Estimates, from a fitted model

Columns: ML-estimated band gap [eV]; ML-estimated enthalpy of formation from the elements [eV/atom]; ML-estimated melting point [K]; ML-estimated Debye temperature [K]
Ga0.9Hg0.05Sb0.95Te0.1, 0.64 -0.21 873 246
SmHg2Bi8Tl5S18, 1.08 -0.48 994 169
CsCe2CuS4, 1.80 -1.93 1628 229
CuCdSrTe3, 1.12 -0.83 1164 173
Si2Ru, 0.83 -0.50 1839 600
Sc0.8Cu3Sb0.2Se3, 0.80 -0.69 1267 240
AgNbCsS3, 1.66 -1.04 1099 176
Y2Se3, 2.22 -2.14 1883 246